Calculated results with some random noise added

## monoclinic ZrO2, nitrogen replacing an oxygen atom paired with a Nb_Zr substitution
approximate HSE06 results
remark: N_O–Nb_Zr(+6) may not be converged; N_O–Nb_Zr(+5) may not be converged
ε(+6/+5) − E_V: 1.27 eV

## polar orthorhombic HfO2, nearest-neighbor pair of substitutional strontium on the hafnium sublattice and a scandium atom occupying a hafnium site
approximate HSE06 results
ε(-1/-3) − E_V: 1.6 eV

## alpha-quartz SiO2 (space group P3221), C on O's site next to C on Si's site
approximate HSE06 results
remark: C_O–C_Si(-2) has rearranged away from the named sites
location of ε(0/-2) above the valence band edge: 6.5 eV

## wurtzite AlN, vacancy on the Al sublattice with the B_Al substitutional defect as its nearest neighbour
approximate HSE06 results
remark: B_Al–v_Al can rearrange into a lower defect
-2/-3 charge-state transition energy above the VBM: 2.95 eV

## α-Al2O3 (space group R-3c), C on O's site next to Ca on Al's site
approximate HSE06 results
remark: the host may rearrange around C_O–Ca_Al(+2)
ε(+2/+1) − E_V: 2.55 eV